## SnAl2BeSe2S4 (P-1, no. 2)
ML-HSE06 hybrid DFT results
optical permittivity ε_opt: 5.33

## MoV3Li3Fr6O15 (P21/m, no. 11)
ML-r2SCAN meta-GGA results
optical permittivity ε_opt: 3.06

## BaAl2Ge2O8 (P-3)
ML-r2SCAN meta-GGA results
optical dielectric constant calculated with r2SCAN: 2.63

## Ca8PbSn3O16 (Imm2)
ML-r2SCAN meta-GGA results
optical dielectric constant calculated with r2SCAN: 3.68

## Rb2O2 (P-62m, no. 189)
ML-r2SCAN meta-GGA results
optical permittivity ε_opt: 2.51

## BeI2O6 (C2/c, no. 15)
ML-r2SCAN and r2SCAN+rVV10 results
optical permittivity ε_opt: 3.69

## Cu2GaInS4 (Aea2)
ML-r2SCAN meta-GGA results
optical permittivity ε_opt: 7.79

## HfCoKF7 (Cmcm, no. 63)
ML-r2SCAN meta-GGA results
optical dielectric constant calculated with r2SCAN: 2.29

## Mn8Cr8Te7WO48 (Pmma, no. 51)
ML-r2SCAN+U and HSE06 results
optical permittivity ε_opt: 4.98

## Sr2ZnFeSi4O12 (P1)
ML-HSE06 hybrid DFT results
optical permittivity ε_opt: 2.82

## ZrSc3Li3S8 (R-3m, no. 166)
ML-r2SCAN meta-GGA results
optical permittivity ε_opt: 6.38

## SiAs4Se8 (P-4, no. 81)
ML-r2SCAN meta-GGA results
optical dielectric constant calculated with r2SCAN: 7.59

## Cd2Al2O5(SeO3)2 (P21/m)
ML-HSE06 hybrid DFT results
optical permittivity ε_opt: 2.97

## Zn2LaBa2SbO8 (Amm2, no. 38)
ML-r2SCAN meta-GGA results
optical permittivity ε_opt: 4.24

## Ca2P3O6F7 (P321, no. 150)
ML-HSE06 hybrid DFT results
optical permittivity ε_opt: 2.04

## Ga3AlMnCs2Te6S2 (C2/c, no. 15)
ML-r2SCAN and r2SCAN+rVV10 results
optical permittivity ε_opt: 5.89